compound, symmetry, case, theory, ΔEf [eV]
Sr₃Al₃N₅, "P-3m1, #164", "neutral nitrogen vacancy (VN), N-rich", ML-r²SCAN, 3.7
CuLu₃O₆, "R3, #146", "neutral oxygen vacancy (VO), O-rich", ML-r²SCAN, 2.1
BaCaGa2SbAu5, Pmn21, "neutral Ca vacancy, Ca-rich", ML-r²SCAN, 3.2
KTa₄C₂N₄, "P2₁/m, #11", "neutral potassium vacancy (VK), K-rich", ML-r²SCAN, 1.0
LaIrZn₂, "Cmcm, #63", "neutral iridium vacancy (VIr), Ir-rich", ML-r²SCAN, 1.6
AgAu₂NbSe₄, "P-42m, #111", "neutral silver vacancy (VAg), Ag-rich", ML-r2SCAN+rVV10, 0.6
Y₃Mg₃AgGa₂, "P-62m, #189", "neutral silver vacancy (VAg), Ag-rich", ML-r²SCAN, 1.7
Rb₂Ce₄USe₉, "Pnma, #62", "neutral selenium vacancy (VSe), Se-rich", ML-r2SCAN+rVV10, 3.9
LaAgCdP₂, "P2/m, #10", "neutral silver vacancy (VAg), Ag-rich", ML-r²SCAN, 0.7
LaScPd₂Sn₂, "P-3m1, #164", "neutral palladium vacancy (VPd), Pd-rich", ML-r²SCAN, 1.9
Sr₇Ni₈Ir₅Pt₆O₁₂, "P-43m, #215", "neutral iridium vacancy (VIr), Ir-rich", ML-r²SCAN, 0.2
Y₃SnMo₆PbS₁₄, "R-3, #148", "neutral molybdenum vacancy (VMo), Mo-rich", ML-r²SCAN, 2.7